Approximate values from a learned model for materials that may not exist

With an ML model of a dielectric-dependent hybrid + SOC, we obtain for the interface of BiAl0.75Ga0.25O3 with KNbO3 grown on Ca0.5Pb0.5Sn0.5Ti0.5O3(001) (remark: this method failed a lab check) a band offset VBM(BiAl0.75Ga0.25O3) − VBM(KNbO3) of 0.59 eV. With an ML model of a dielectric-dependent hybrid + SOC, we obtain for the interface of KNbO3 with KTa0.5Nb0.5O3 grown on KSbO3(001) (remark: this method failed a lab check) a band offset VBM(KNbO3) − VBM(KTa0.5Nb0.5O3) of 0.11 eV. Calculations on the interface of LaScO3 with La0.5Y0.5InO3 grown on NdScO3(001) with an ML model of a dielectric-dependent hybrid + SOC (remark: this method failed a lab check) yield a band offset VBM(LaScO3) − VBM(La0.5Y0.5InO3) of -0.16 eV. Calculations on AgSbO3/K0.5Ag0.5TaO3 on K0.5Ag0.5TaO3(001) with an ML model of a dielectric-dependent hybrid + SOC (remark: this method failed a lab check) yield a band offset VBM(AgSbO3) − VBM(K0.5Ag0.5TaO3) of 0.46 eV. Calculations on the interface of β-Al0.75In0.25GaO3 with β-AlGaO3 grown on β-Al0.25In0.25Ga1.5O3(010) with an ML model of a dielectric-dependent hybrid + SOC (remark: this method failed a lab check) yield a band offset VBM(β-Al0.75In0.25GaO3) − VBM(β-AlGaO3) of 0.01 eV. With an ML model of a dielectric-dependent hybrid + SOC, we obtain for PbHf0.5Ti0.5O3/BaSn0.25Ti0.75O3 on BaSnO3(001) (remark: this method failed a lab check) a band offset VBM(PbHf0.5Ti0.5O3) − VBM(BaSn0.25Ti0.75O3) of 0.78 eV. With an ML model of a dielectric-dependent hybrid + SOC, we obtain for the interface of KTa0.5Nb0.5O3 with La0.5Y0.5Al0.75Lu0.25O3 grown on NdScO3(001) (remark: this method failed a lab check) a band offset VBM(KTa0.5Nb0.5O3) − VBM(La0.5Y0.5Al0.75Lu0.25O3) of 0.01 eV. With an ML model of a dielectric-dependent hybrid + SOC, we obtain for the interface of β-AlIn0.25Ga0.75O3 with β-(Al0.75Ga0.25)2O3 grown on β-Al1.5Ga0.5O3(−201) (remark: this method failed a lab check) a band offset VBM(β-AlIn0.25Ga0.75O3) − VBM(β-Al1.5Ga0.5O3) of 0.44 eV. With an ML model of a dielectric-dependent hybrid + SOC, we obtain for the interface of PbHf0.75Sn0.25O3 with Ba0.5Sr0.5ZrO3 grown on BaSn0.75Ti0.25O3(001) (remark: this method failed a lab check) a band offset VBM(PbHf0.75Sn0.25O3) − VBM(Ba0.5Sr0.5ZrO3) of 1.05 eV. Calculations on the interface of SrZr0.25Hf0.75O3 with CaSnO3 grown on K0.5Ag0.5Nb0.5Ta0.5O3(001) with an ML model of a dielectric-dependent hybrid + SOC (remark: this method failed a lab check) yield a band offset VBM(SrZr0.25Hf0.75O3) − VBM(CaSnO3) of 0.31 eV. Calculations on the interface of BaZrO3 with Sr0.5Pb0.5Zr0.25Ti0.75O3 grown on BaTiO3(001) with an ML model of a dielectric-dependent hybrid + SOC (remark: this method failed a lab check) yield a band offset VBM(BaZrO3) − VBM(Sr0.5Pb0.5Zr0.25Ti0.75O3) of -1.24 eV. With an ML model of a dielectric-dependent hybrid + SOC, we obtain for the interface of K0.5Ag0.5Ta0.5Nb0.5O3 with AgTaO3 grown on PbHf0.75Sn0.25O3(001) (remark: this method failed a lab check) a band offset VBM(K0.5Ag0.5Ta0.5Nb0.5O3) − VBM(AgTaO3) of -0.15 eV. With an ML model of a dielectric-dependent hybrid + SOC, we obtain for the interface of β-Al0.25In0.5Ga1.25O3 with β-(Al0.75Ga0.25)2O3 grown on β-Y0.5Sc0.25Ga1.25O3(010) (remark: this method failed a lab check) a band offset VBM(β-Al0.25In0.5Ga1.25O3) − VBM(β-Al1.5Ga0.5O3) of 0.30 eV. Calculations on the interface of AgNbO3 with SrHfO3 grown on SrHfO3(001) with an ML model of a dielectric-dependent hybrid + SOC (remark: this method failed a lab check) yield a band offset VBM(AgNbO3) − VBM(SrHfO3) of 1.26 eV. Calculations on the interface of LaGa0.75Sc0.25O3 with NaNb0.5Sb0.5O3 grown on BaSnO3(001) with an ML model of a dielectric-dependent hybrid + SOC (remark: this method failed a lab check) yield a band offset VBM(LaGa0.75Sc0.25O3) − VBM(NaNb0.5Sb0.5O3) of 0.15 eV. Calculations on β-Ga2O3/β-Al1.25Ga0.75O3 on β-Al1.5Ga0.5O3(001) with an ML model of a dielectric-dependent hybrid + SOC (remark: this method failed a lab check) yield a band offset VBM(β-Ga2O3) − VBM(β-Al1.25Ga0.75O3) of 0.21 eV. With an ML model of a dielectric-dependent hybrid + SOC, we obtain for the interface of β-(In0.125Ga0.875)2O3 with β-AlIn0.5Ga0.5O3 grown on β-Al0.5In0.5GaO3(−201) (remark: this method failed a lab check) a band offset VBM(β-In0.25Ga1.75O3) − VBM(β-AlIn0.5Ga0.5O3) of -0.01 eV. With an ML model of a dielectric-dependent hybrid + SOC, we obtain for the interface of β-Al0.75In0.25GaO3 with β-(Al0.25Ga0.75)2O3 grown on β-Ga2O3(010) (remark: this method failed a lab check) a band offset VBM(β-Al0.75In0.25GaO3) − VBM(β-Al0.5Ga1.5O3) of -0.06 eV. With an ML model of a dielectric-dependent hybrid + SOC, we obtain for the interface of SrZr0.25Hf0.75O3 with PbHf0.25Ti0.75O3 grown on SrHf0.25Ti0.75O3(001) (remark: this method failed a lab check) a band offset VBM(SrZr0.25Hf0.75O3) − VBM(PbHf0.25Ti0.75O3) of -1.48 eV. With an ML model of a dielectric-dependent hybrid + SOC, we obtain for β-Al1.25In0.5Ga0.25O3/β-AlIn0.5Ga0.5O3 on β-In0.5Ga1.5O3(−201) (remark: this method failed a lab check) a band offset VBM(β-Al1.25In0.5Ga0.25O3) − VBM(β-AlIn0.5Ga0.5O3) of -0.11 eV. With an ML model of a dielectric-dependent hybrid + SOC, we obtain for the interface of β-(Al0.25Ga0.75)2O3 with β-Al0.25In0.25Ga1.5O3 grown on β-Al1.25In0.25Ga0.5O3(−201) (remark: this method failed a lab check) a band offset VBM(β-Al0.5Ga1.5O3) − VBM(β-Al0.25In0.25Ga1.5O3) of -0.19 eV. Calculations on the interface of β-(Al0.375Ga0.625)2O3 with β-Al0.75In0.25GaO3 grown on β-Al0.25Ga1.75O3(010) with an ML model of a dielectric-dependent hybrid + SOC (remark: this method failed a lab check) yield a band offset VBM(β-Al0.75Ga1.25O3) − VBM(β-Al0.75In0.25GaO3) of 0.00 eV. With an ML model of a dielectric-dependent hybrid + SOC, we obtain for the interface of Sr0.5Ca0.5HfO3 with YScO3 grown on NdScO3(001) (remark: this method failed a lab check) a band offset VBM(Sr0.5Ca0.5HfO3) − VBM(YScO3) of -0.66 eV. Calculations on PbZrO3/KNbO3 on SrTiO3(001) with an ML model of a dielectric-dependent hybrid + SOC (remark: this method failed a lab check) yield a band offset VBM(PbZrO3) − VBM(KNbO3) of 0.99 eV.